Surrogate-model predictions

Ga(100) [Cmce] deposited on NiSb(10-10) [P6_3/mmc] by ML-predicted r²SCAN+rVV10 -> ideal work of separation 1.3 J m⁻²
AlInAs2(001) [P-4m2] [zincblende (100)] deposited on GaAs(100) [F-43m] by ML-predicted r²SCAN+rVV10 -> ideal work of separation 1.8 J m⁻²